compound, symmetry, functional, plasma frequency [eV]
cubic La5Co2GePt, Fd-3m, ML-DFT-r2SCAN, 1.97
hexagonal TaPtMn, P6_3/mmc, ML-DFT-r2SCAN, 3.77